Estimates for ideal, clean interfaces

Crystal & Theory & Work of separation [J/m²] \\
\hline
TiSi2(111) (Fddd) on LuMg(100) (Pm-3m) & estimated r2SCAN+rVV10 & 3.2 \\